{"formula": "hexagonal Y6MnAs2", "sg": "No. 189", "xc": "ML-GGA-PBEsol", "intrinsic resistivity at 300 K [μΩ·cm]": 137}
{"formula": "tetragonal Ni7Ir", "sg": "No. 123", "xc": "ML-GGA-PBEsol", "intrinsic resistivity at 300 K [μΩ·cm]": 7.3}
{"formula": "cubic MgAg2Sb", "sg": "No. 225", "xc": "ML-r2SCAN meta-GGA", "intrinsic resistivity at 300 K [μΩ·cm]": 16.4}
{"formula": "cubic Mg4Pd4GeSb3", "sg": "No. 215", "xc": "ML-r2SCAN meta-GGA", "intrinsic resistivity at 300 K [μΩ·cm]": 12.5}
{"formula": "tetragonal Os3Co4", "sg": "No. 123", "xc": "ML-GGA-PBEsol", "intrinsic resistivity at 300 K [μΩ·cm]": 23.7}
{"formula": "tetragonal NpAl2RhAu", "sg": "No. 139", "xc": "ML-GGA-PBEsol", "intrinsic resistivity at 300 K [μΩ·cm]": 45.5}
{"formula": "cubic RuBi2", "sg": "No. 205", "xc": "ML-PBEsol + spin-orbit coupling", "intrinsic resistivity at 300 K [μΩ·cm]": 83}
{"formula": "cubic RhGe", "sg": "No. 221", "xc": "ML-r2SCAN meta-GGA", "intrinsic resistivity at 300 K [μΩ·cm]": 38.0}
{"formula": "hexagonal PdSi2", "sg": "No. 181", "xc": "ML-r2SCAN meta-GGA", "intrinsic resistivity at 300 K [μΩ·cm]": 31.2}
{"formula": "Ti4Zn4MoW", "sg": "P63/mmc", "xc": "ML-r2SCAN meta-GGA", "intrinsic resistivity at 300 K [μΩ·cm]": 82}
{"formula": "tetragonal PrBa4Al8", "sg": "No. 139", "xc": "ML-r2SCAN meta-GGA", "intrinsic resistivity at 300 K [μΩ·cm]": 74}
{"formula": "tetragonal Mg8Cd3Bi13", "sg": "No. 129", "xc": "ML-PBEsol + spin-orbit coupling", "intrinsic resistivity at 300 K [μΩ·cm]": 42.0}
{"formula": "orthorhombic Ru2P", "sg": "No. 62", "xc": "ML-r2SCAN meta-GGA", "intrinsic resistivity at 300 K [μΩ·cm]": 80}
{"formula": "trigonal Zr4SiNO", "sg": "No. 156", "xc": "ML-r2SCAN meta-GGA", "intrinsic resistivity at 300 K [μΩ·cm]": 80}
{"formula": "orthorhombic Sn3ZnO", "sg": "No. 63", "xc": "ML-r2SCAN meta-GGA", "intrinsic resistivity at 300 K [μΩ·cm]": 42.2}
{"formula": "cubic PrMg3", "sg": "No. 225", "xc": "ML-r2SCAN meta-GGA", "intrinsic resistivity at 300 K [μΩ·cm]": 17.5}